Estimated by a model fitted to DFT

LaSb(100) on BiOI(001); ML-estimated r²SCAN+rVV10 (remark: this method failed a lab check: work of separation); work of separation per unit area 0.29 J/m^2
Zr5Ge3(10-10) on Co2MnGa(110); ML-estimated r²SCAN+rVV10; work of separation per unit area 3.82 J/m^2
Sn(100)/CaTiO3(001); ML-estimated r²SCAN+rVV10 (remark: this method failed a lab check: a work of adhesion's change between two substrates); interface separation energy 0.55 J/m^2
Mo3Ga(111) on La2O2S(0001); ML-estimated r²SCAN+rVV10 (remark: this method failed a lab check: work of separation); work of separation per unit area 2.53 J/m^2
ZrSi2(001) on hexagonal La(0001); ML-estimated r²SCAN+rVV10; work of separation per unit area 2.63 J/m^2
Er(10-10) on HoMg(110); ML-estimated r²SCAN+rVV10; work of separation per unit area 2.04 J/m^2
Al(111) on SrTa2O6(101); ML-estimated r²SCAN+rVV10 (remark: this method failed a lab check: work of separation); work of separation per unit area 0.82 J/m^2
Dy(10-11) on RbDyO2(10-11); ML-estimated r²SCAN+rVV10 (remark: this method failed a lab check: work of separation); work of separation per unit area 1.28 J/m^2